Surrogate-model predictions

surrogate HSE06 gives Zr on the Hf site beside Se at an O site in monoclinic HfO2 [P21/c] a charge-conserving binding energy for Se_O(+4) + Zr_Hf(0) → Se_O–Zr_Hf(+4) of 0.05 eV.
surrogate HSE06 gives the F_O-Co_i complex in wurtzite BeO [P63mc] a stabilization energy of the pair in F_O(+1) + Co_i(0) → F_O–Co_i(+1) of 0.84 eV.
estimated HSE06 predicts that an extra, interstitial Cl atom beside Zn substituting for Si in c-Si has an equilibrium binding energy at mid-gap of 1.45 eV.
ML-estimated HSE06 predicts that the Be_Si-H_i pair in 3C-SiC has a neutral complex dissociation energy of 3.87 eV.
ML-predicted HSE06 predicts that O on P's site next to interstitial P in zinc-blende GaP (remark: shallow levels aren't counted) has a -1/-2 level relative to the VBM of 1.95 eV.
ML-HSE06 predicts that Ga on Zn's site next to Sr on Zn's site in wurtzite ZnO [P63mc] has a binding energy for all-neutral constituents of 0.05 eV.
ML-estimated r2SCAN predicts that vacancy-assisted As on O sites (with V_O) with charge -1 in α-quartz SiO2 has a diffusion barrier of 4.58 eV.
ML-estimated HSE06 predicts that Zn replacing a Ga atom paired with interstitial O in alpha-GaN has an energy gain upon Zn_Ga(-1) + O_i(-2) → Zn_Ga–O_i(-3) of -0.94 eV.